Estimates for ideal, clean interfaces

Within surrogate r2SCAN+rVV10, hexagonal NbN (10-10) on a rhombohedral Ba3As2O8 (0001) substrate (remark: this method failed a lab check: work of separation) is found to have a work of interfacial separation of 0.47 J/m². trigonal Sb2Te (0001) on a face-centered cubic Ag (111) substrate was studied in surrogate r2SCAN+rVV10, where its work of interfacial separation equals 1.01 J/m². cubic CsAu (110) on a tetragonal AlInAs2 (001) [zincblende (100)] substrate was studied in surrogate r2SCAN+rVV10, where its work of interfacial separation equals 0.74 J/m². Within surrogate r2SCAN+rVV10, orthorhombic NbB (111) on a bct In (101) substrate is found to have a work of interfacial separation of 2.4 J/m².